Neural-network predictions for real and hypothetical materials.

Sr2Si (strontium silicide) (space group No. 62)
functional: ML-DFT (r2SCAN)
stiffness coefficient c12: 18 GPa

ZrV4Co2O11 (space group P3121)
functional: ML-r²SCAN + SOC
linear spin-splitting coefficient of the conduction band: 0.0510 eV Å